Output of a DFT surrogate for possibly hypothetical materials (not simulated directly):

When triclinic Ba3TaSe4 (space group P1) is calculated with ML-DFT (r2SCAN), the hole polaron binding is 57 meV.